Estimates for ideal, clean interfaces

{"formula": "Pm-3m YPt3(100) on Fm-3m NaF(100)", "xc": "ML-predicted r2SCAN+rVV10", "remark": "this method failed a lab check: work of separation", "ideal work of separation (W_sep) [J/m^2]": 0.56}
{"formula": "PrH2(111) grown on RhTe(10-10)", "xc": "ML-predicted r2SCAN+rVV10", "ideal work of separation (W_sep) [J/m^2]": 1.49}
{"formula": "I4/mcm Mo2B(211) on P4/mmm FeNi(001)", "xc": "ML-predicted r2SCAN+rVV10", "ideal work of separation (W_sep) [J/m^2]": 4.97}
{"formula": "ZrN(100) grown on Cr3Si(100)", "xc": "ML-predicted r2SCAN+rVV10", "ideal work of separation (W_sep) [J/m^2]": 3.85}